Surrogate-model predictions

cubic ScPd<sub>3</sub>(100)/trigonal Ta<sub>2</sub>C(0001) interface by ML-estimated r2SCAN+rVV10 => separation work 4.9 J/m²
face-centered cubic Ac(100)/rutile-type IrO<sub>2</sub>(101) interface by ML-estimated r2SCAN+rVV10 => separation work 4.5 J/m²
I-42d AgAlS2(103) on R3m BaTiO3(11-20) by ML-estimated r2SCAN+rVV10 => separation work 1.2 J/m²
P-4m2 CdZnTe2(001) [zincblende (100)] on Fm-3m MgO(100) by ML-estimated r2SCAN+rVV10 => separation work 0.4 J/m²